Estimates, from a fitted model

Table. ML-estimated lattice contribution to the thermal conductivity [W/(m K)].
AlSrSn = 2.8
Ta$_5$Ni$_4$Bi$_4$ = 3.5
NiAlRu$_2$ = 12
CoTe3 = 5.5
Sr$_{0.94}$Fe$_4$Sb$_{11.5968}$N$_{0.4832}$ = 1.6
MnSi$_2$ (space group P6$_2$22) = 12
TiGePd$_2$ (space group Fm$\bar{3}$m) = 2.0
FeGeSe$_3$ = 3.0
TiTeO = 5.0
Ta$_2$VS = 6.8
HfFe$_2$SeO$_3$ = 4.1
Nb$_{0.85}$Co$_{0.8}$Rh$_{0.2}$Sb = 3.6
Li$_2$HfZnSe$_4$ = 2.1
ScAgS2 = 1.4
CuIn$_{0.5}$Al$_{0.5}$Te$_2$ = 4.3
BaCdPd$_2$ = 1.7